Estimated by a model fitted to DFT

ML-predicted r2SCAN+rVV10 gives Na(110) in contact with zinc blende-structured SiC(110) (remark: this method failed its lab check) a W_sep of 1.2 J/m^2.
ML-predicted r2SCAN+rVV10 predicts that Cmcm ScSi(010) on P-6m2 ZrTe(10-11) has a W_sep of 2.1 J/m^2.
ML-predicted r2SCAN+rVV10 predicts that Fd-3m LaPt2(111) on P-3m1 BaMg2Sb2(0001) (remark: this method failed a lab check: work of separation) has a W_sep of 1.6 J/m^2.
ML-predicted r2SCAN+rVV10 predicts that LiBr(100) covered by Gd₃BiO₃(100) has a W_sep of 0.6 J/m^2.
ML-predicted r2SCAN+rVV10 predicts that P213 CoSi(100) on P6/mmm TaB2(10-12) has a W_sep of 3.7 J/m^2.
ML-predicted r2SCAN+rVV10 predicts that Ag(111) in contact with V-terminated V₃Si(111) (remark: this method has passed no lab check, and failed one on pairs that react) has a W_sep of 2.5 J/m^2.
ML-predicted r2SCAN+rVV10 predicts that V₃B₂(201) covered by LaS(100) has a W_sep of 2.1 J/m^2.
ML-predicted r2SCAN+rVV10 predicts that Ir₃Ge₇(110) covered by ZrGe₂(021) has a W_sep of 2.1 J/m^2.